{"formula": "cubic RhSi (100)/monoclinic Ba2Bi2O5 (100) stack", "xc": "ML-r²SCAN+rVV10 with HSE06 band edges", "remark": "this method failed a lab check", "electron barrier height [eV]": 0.60}
{"formula": "MgIn12Bi3", "sg": "P4/mmm", "xc": "ML-r2SCAN", "modulus of rigidity (G) [GPa]": 5.5}
{"formula": "Ba2Ca7Ag3P7", "sg": "P-4m2", "case": "silver interstitial, at the chemical potential limit most favorable to the defect", "xc": "ML-r²SCAN with HSE06 band edges", "remark": "further charges may be stable", "formation energy ΔEf with the Fermi level at the center of the bandgap [eV]": 1.11}
{"formula": "LiMnVF6", "sg": "C2/m", "xc": "ML-r²SCAN+U and HSE06", "εs": 7.3}
{"formula": "Co5Al4P2", "sg": "P-3m1", "xc": "ML-r2SCAN", "predicted bandgap energy [eV]": 0.00}
{"formula": "CuAl5Se8", "sg": "C2", "xc": "ML-r²SCANh", "heat of formation [eV/atom]": -0.98}
{"formula": "β-Al0.75In0.25GaO3/β-(Al0.625Ga0.375)2O3 heterostructure, pseudomorphic on β-Al0.25Ga1.75O3(010)", "xc": "an ML model of a dielectric-dependent hybrid + SOC", "remark": "this method failed a lab check", "barrier height for electrons going from β-Al0.75In0.25GaO3 to β-Al1.25Ga0.75O3 [eV]": 0.81}
{"formula": "W5FeB18", "sg": "P3m1", "xc": "ML-r2SCAN", "bulk modulus B0 [GPa]": 284}
{"formula": "KCuPtS3", "sg": "C2/m", "xc": "ML-r2SCAN", "remark": "without LO-TO splitting", "ω_max(Γ) [cm⁻¹]": 376}
{"formula": "amorphous Al88Ti12 oxide", "xc": "ML-r2SCAN", "remark": "a learned potential made the glass", "ε(0)": 10.2}
{"formula": "Y2NiInGe5(101) surface", "sg": "Amm2", "xc": "ML-r2SCAN", "electron work function [eV]": 4.12}
{"formula": "La3Pt2Zn7", "sg": "R-3m", "xc": "ML-r2SCAN", "plasma energy [eV]": 3.75}
{"formula": "Ga (010)/single-layer antimonene", "xc": "ML-r²SCAN+rVV10", "rigid work of separation [J m-2]": 0.97}
{"formula": "KHg2AlTe4(11-22) surface", "sg": "P3121", "xc": "ML-r2SCAN", "ionization energy [eV]": 5.14}
{"formula": "TaSi2 on 6H-SiC(0001)", "xc": "ML-r²SCAN with HSE06 band edges", "remark": "this method failed a lab check", "electron barrier height [eV]": 1.26}
{"formula": "a-Hf0.48Sr0.29La0.23O1.595", "xc": "ML-r²SCAN+rVV10", "remark": "a learned potential made the glass", "Young modulus [GPa]": 91}